Neural-network predictions for possibly hypothetical materials

With ML-r2SCAN+U, we obtain for Ra3Fe2Ge4O14 (C2) (remark: without LO-TO splitting) a maximum zone-center phonon frequency (no LO-TO splitting) of 836 cm⁻¹.

Calculations on the (001) monoclinic Zr8N7 surface (C2/m) with ML-RPBE yield a RPBE adsorption energy of CO of -2.62 eV.

With ML-r2SCAN+rVV10 with HSE06 band edges, we obtain for F-43m CdS(110) on P63/mmc MoTe2(0001) a ΔEv (CdS relative to MoTe2) of -1.23 eV.

Calculations on glassy Y–Hf–Ti–O (17.4 at.% Y, 17 at.% Hf, 1.8 at.% Ti and 63.8 at.% O) with ML-r2SCAN+rVV10 (remark: a learned potential made the glass) yield a volumetric mass density of 7.20 g cm⁻³.

Calculations on the Pt3Sn(111)/Ta3N5(011) (pseudobrookite type) interface with ML-r2SCAN+rVV10 with HSE06 band edges yield an n-type Schottky barrier height of 0.43 eV.

Calculations on rhombohedral AuOBr (R-3) (T = 300 K) with ML-r2SCAN yield a lattice contribution to thermal conductivity in the isotopically pure limit of 2.47 W m⁻¹ K⁻¹.

With ML-HSE06, we obtain for monoclinic NbIn2O5 (Pc) a predicted band gap of 2.28 eV.

With ML-r2SCAN with HSE06 band edges, we obtain for HfGe in contact with H-terminated diamond(110) (remark: this method failed a lab check) an n-type Schottky barrier height of 4.84 eV.

Calculations on substitutional arsenic on the sulfur site (As_S) in monoclinic CdCu2GeTe2S2 (C2) (at the allowed chemical potentials that minimize its formation energy) with ML-r2SCAN with HSE06 band edges (remark: further charges may be stable) yield a defect formation enthalpy with the Fermi energy at midgap of 0.69 eV.

Calculations on amorphous La58Ti26Si16 oxide with an ML model of a learned potential yield a volumetric mass density of 5.27 g cm⁻³.

Calculations on ML MoSi2N4 contacted by Ir(110) with ML-r2SCAN+rVV10 with HSE06 band edges (remark: this method failed a lab check) yield an n-type Schottky barrier height of 0.28 eV.

Calculations on NaCuHf2Se5 (Cmcm) (at 300 K) with ML-r2SCAN yield a lattice contribution to thermal conductivity in the isotopically pure limit of 1.31 W m⁻¹ K⁻¹.

With ML-r2SCAN, we obtain for glassy Si–Sc–O–N (19.8 at.% Si, 19 at.% Sc, 47.1 at.% O and 14.1 at.% N) (remark: a learned potential made the glass) a predicted gap with tail states of 3.31 eV.

Calculations on orthorhombic V2PbO6 (Pnma) with ML-r2SCAN yield an optical dielectric constant calculated with r2SCAN of 5.30.

Calculations on monolayer GeS on TaS2 with ML-r2SCAN+rVV10 with HSE06 band edges (remark: this method failed a lab check) yield an n-type Schottky barrier height of 2.23 eV.

Calculations on triclinic C9H12AgCl4O6 (P-1) with ML-r2SCAN+rVV10 yield a ΔEf of -0.47 eV per atom.

Calculations on the Ta(110)/WSi2(101) (molybdenum disilicide type) interface with ML-r2SCAN+rVV10 (remark: this method failed a lab check) yield a reversible work per unit area to separate the interface into two free surfaces of 4.53 J m⁻².

Calculations on interstitial H in CaScAl5O10 (C2/m) with an ML model of the study of a defect (r2SCAN, against HSE06's band edges) (remark: further charges may be stable) yield a defect formation enthalpy at mid-gap EF under the growth conditions most favourable to the defect of 0.94 eV.

With an ML model of the study of a defect (r2SCAN, against HSE06's band edges), we obtain for substitutional calcium on the ruthenium site (Ca_Ru) in monoclinic Ru2SeS3 (P21) (remark: further charges may be stable) a defect formation enthalpy at mid-gap EF under the growth conditions most favourable to the defect of 3.06 eV.

Calculations on the BiLuO3/BaSn0.25Zr0.75O3 interface, pseudomorphic on SrHf0.5Sn0.5O3(001) with an ML model of a dielectric-dependent hybrid with spin–orbit coupling (remark: this method failed a lab check) yield a ΔEv (BiLuO3 relative to BaZr0.75Sn0.25O3) of 1.39 eV.

Calculations on bilayer FeBr3 with ML-r2SCAN+rVV10 (remark: this method failed a lab check) yield an energy per unit area required to separate the layers of 0.202 J m⁻².

With ML-r2SCAN+rVV10, we obtain for Ag(111) on ReB2(10−10) (rhenium diboride structure) (remark: this method failed a lab check) a reversible work per unit area to separate the interface into two free surfaces of 2.74 J m⁻².

With ML-HSE06 with spin–orbit coupling, we obtain for the In0.1875Al0.0625Ga0.75As/Zn0.8125Mg0.1875S0.125Se0.875 interface, pseudomorphic on GaAs(001) (remark: this method failed a lab check) a ΔEc (Zn0.8125Mg0.1875S0.125Se0.875 relative to In0.1875Al0.0625Ga0.75As) of 0.26 eV.

With an ML model of a dielectric-dependent hybrid with spin–orbit coupling, we obtain for the BaSnO3/KNbO3 interface, pseudomorphic on GdScO3(001) (remark: this method failed a lab check) a ΔEv (BaSnO3 relative to KNbO3) of -0.53 eV.

With ML-r2SCAN+U, we obtain for orthorhombic Mo5Cu3TiNaO19 (C222) a me* of 3.9 m_e.

With ML-HSE06, we obtain for orthorhombic GaIn4Mg10K5Se20 (Pmn21) a predicted band gap of 2.56 eV.

Calculations on CuGa2 in contact with BeTe(001) with ML-r2SCAN with HSE06 band edges (remark: this method failed a lab check) yield an n-type Schottky barrier height of 1.62 eV.

With an ML model of a dielectric-dependent hybrid with spin–orbit coupling, we obtain for SrZr0.5Hf0.5O3/K0.5Na0.5NbO3 on PbSnO3(001) (remark: this method failed a lab check) a ΔEv (SrZr0.5Hf0.5O3 relative to K0.5Na0.5NbO3) of -0.71 eV.

Calculations on Rh2Ge in contact with O-terminated diamond(001) with ML-r2SCAN with HSE06 band edges (remark: this method failed a lab check) yield an n-type Schottky barrier height of 2.96 eV.

Calculations on monoclinic Au5Fe3 (C2/m) with ML-r2SCAN yield a ΔEf of 0.06 eV per atom.

With ML-HSE06 with spin–orbit coupling, we obtain for the Pd0.90625Si0.09375/GaSb0.3125As0.6875 interface, pseudomorphic on In0.25Al0.75As(001) (remark: this method failed a lab check) a ΔEc (GaAs0.6875Sb0.3125 relative to Si0.09375Pd0.90625) of 0.03 eV.

Calculations on Al5Si3 (P63/mcm) with ML-r2SCAN yield a direction-averaged coefficient of linear thermal expansion (CLTE) at 300 K of 14.7 ppm/°C.